Surrogate-model predictions

Fm-3m Rh(110) on Pm-3m ScRh3(100)
functional: ML-predicted r²SCAN+rVV10
interfacial work of separation: 4.44 J/m2